Formula	Theory	Electron barrier height [eV]
Co(0001) on HfO2(110) (polar orthorhombic hafnia structure)	ML-r²SCAN+rVV10 with HSE06 band edges	2.76
Rh(111) on SnO(001) (litharge structure)	ML-r²SCAN+rVV10 with HSE06 band edges	-0.06
Pb(001) on BaO(001) (rock salt structure)	ML-r²SCAN+rVV10 with HSE06 band edges	1.45
Au(001) on ThO2(111) (fluorite structure)	ML-r²SCAN+rVV10 with HSE06 band edges	3.19
CoAl(110) on Nb2O5(100) (B-type pentoxide structure)	ML-r²SCAN+rVV10 with HSE06 band edges	0.49
Pt(111) on YAlO3(100) (orthorhombic perovskite structure)	ML-r²SCAN+rVV10 with HSE06 band edges	4.06
Cu(001) on BeO(10−10) (wurtzite structure)	ML-r²SCAN+rVV10 with HSE06 band edges	5.17
Ti(0001) on NaTaO3(120) (orthorhombic perovskite structure)	ML-r²SCAN+rVV10 with HSE06 band edges	-0.05
Pd(111) on HfSiO4(100) (zircon structure)	ML-r²SCAN+rVV10 with HSE06 band edges	3.30
Ga(010) on NaTaO3(120) (orthorhombic perovskite structure)	ML-r²SCAN+rVV10 with HSE06 band edges	0.00
Sn(100) on InTaO4(−111) (wolframite structure)	ML-r²SCAN+rVV10 with HSE06 band edges	1.86
Fe(110) on CeO2(110) (fluorite structure)	ML-r²SCAN+rVV10 with HSE06 band edges	0.66
Ag(111) on SiO2(110) (rutile structure)	ML-r²SCAN+rVV10 with HSE06 band edges	2.97
Sn(100) on YVO4(110) (zircon structure)	ML-r²SCAN+rVV10 with HSE06 band edges	0.30
Ru(0001) on Mg-ended KMgF3(001) (cubic perovskite structure)	ML-r²SCAN+rVV10 with HSE06 band edges	4.68
Mo(110) on Sn-terminated CaSnO3(010) (orthorhombic perovskite structure)	ML-r²SCAN+rVV10 with HSE06 band edges	0.72